Estimates, from a fitted model

For each compound: ML-estimated Debye temperature [K]; ML-estimated atomic volume Ω [Å³]
PtGa2Ir = 264 14.4
Ba<sub>0.8</sub>Eu<sub>0.2</sub>AgBi = 158 31
Na<sub>2</sub>SrGeSe<sub>4</sub> = 212 26
LaTlSi = 257 26
La<sub>2</sub>Ba = 127 46
TiRuVAl = 471 14.4
CeP<sub>12</sub>Rh<sub>4</sub> = 513 15.7
YSnTi2 = 307 21
Fe2LuNSe2 = 251 17.9
In<sub>2</sub>CuSe<sub>4</sub> = 197 26
Fe<sub>0.06</sub>Pd<sub>0.94</sub> = 280 14.7
LuNb0.04V5.96Pb6 (P6/mmm) = 279 19.7
RbYTe<sub>4</sub> = 178 35
NdRhAg<sub>2</sub> = 217 19.4
CRh6W6 = 381 13.8
NaBi2 (Fd-3m) = 123 31
Sr<sub>2</sub>Mn<sub>6</sub>GaIn<sub>2</sub>C<sub>4</sub> = 346 15.5
AgSi = 306 17.5
YRu<sub>3</sub>V<sub>2</sub> = 335 15.7
Ca<sub>2</sub>Cu<sub>0.99</sub>Ni<sub>0.01</sub>O<sub>3</sub> = 522 12.6
La(SiRh)<sub>2</sub> = 362 17.4
Pr0.833Y0.147Sb0.81Te1.21 = 220 30
Ba<sub>2</sub>B(CuO<sub>2</sub>)<sub>4</sub> (No. 65) = 323 13.3
GdInPO (No. 166) = 283 19.7